Estimates from a network trained on simulations for possibly hypothetical materials (not calculations).

Formula  Space group  Method  Birefringence at 589 nm
Na3Mo2PtSe4S2O27  P1  ML-r2SCAN+U+rVV10 shifted to the HSE06 gap  0.120
monoclinic Cs2RbUTe4  P2/m  ML-r2SCAN+rVV10 shifted to the HSE06 gap  0.59
triclinic Cr7SnO12  P1  ML-r2SCAN+U shifted to the HSE06 gap  0.092
orthorhombic Cs2PbI3Cl  Immm  ML-r2SCAN+rVV10 shifted to the HSE06 gap  0.37
TaOF3  P212121  ML-r2SCAN shifted to the HSE06 gap  0.102
monoclinic K2NaGaBi2  Cc  ML-r2SCAN+rVV10 shifted to the HSE06 gap  0.56
monoclinic SrWF5  C2/c  ML-r2SCAN+U shifted to the HSE06 gap  0.0175
triclinic CuTiPSe5  P-1  ML-r2SCAN+rVV10 shifted to the HSE06 gap  0.89
monoclinic RbAuPS3  C2/m  ML-r2SCAN+rVV10 shifted to the HSE06 gap  0.178
monoclinic FrLiZnO2  C2/m  ML-r2SCAN shifted to the HSE06 gap  0.060
monoclinic CsHgInF6  P2_1/m  ML-r2SCAN shifted to the HSE06 gap  0.028
triclinic K4CuAs2S8  P-1  ML-r2SCAN+rVV10 shifted to the HSE06 gap  0.33
La11In5O24  C2  ML-r2SCAN shifted to the HSE06 gap  0.0102
trigonal AgTaWO6  P-31c  ML-r2SCAN shifted to the HSE06 gap  0.140
Ca4Cd3ZnHf8O24  P-1  ML-r2SCAN shifted to the HSE06 gap  0.036
B12H10ClN3O4  Cm  ML-r2SCAN+rVV10 shifted to the HSE06 gap  0.131
monoclinic Sb3O(CaO4)3  P2_1/m  ML-r2SCAN shifted to the HSE06 gap  0.134
monoclinic arsenic(III) sulfide  P2_1/m  ML-r2SCAN+rVV10 shifted to the HSE06 gap  1.26
tetragonal KRbTiTeO6  P4mm  ML-r2SCAN+U shifted to the HSE06 gap  0.048
Mg2V2O7  C2/m  ML-r2SCAN shifted to the HSE06 gap  0.130
tetragonal K2CuH7  I4/mmm  ML-r2SCAN+rVV10 shifted to the HSE06 gap  0.093
orthorhombic Cs2S3O6  Ima2  ML-r2SCAN shifted to the HSE06 gap  0.105
Mn5GeO8  P1  ML-r2SCAN+U shifted to the HSE06 gap  0.63
tetragonal KLiAuBr5  I4mm  ML-r2SCAN+rVV10 shifted to the HSE06 gap  1.00
trigonal rubidium hexafluorotitanate  P-3m1  ML-r2SCAN shifted to the HSE06 gap  0.0191
triclinic RaMg30FeO32  P-1  ML-r2SCAN+U shifted to the HSE06 gap  0.0093
tetragonal Na3CuO2  P4_2/mnm  ML-r2SCAN shifted to the HSE06 gap  0.028
monoclinic C14H10MnN6Ni  C2/m  ML-r2SCAN+rVV10 shifted to the HSE06 gap  0.197
orthorhombic titanium oxydifluoride  Pca2_1  ML-r2SCAN+rVV10 shifted to the HSE06 gap  0.208
trigonal ScCuTeO6  P-31c  ML-r2SCAN shifted to the HSE06 gap  0.164
monoclinic Sr2Al3Si3O13  P2_1/m  ML-r2SCAN shifted to the HSE06 gap  0.38
orthorhombic Tl3I2Cl  Immm  ML-r2SCAN shifted to the HSE06 gap+SOC  0.0150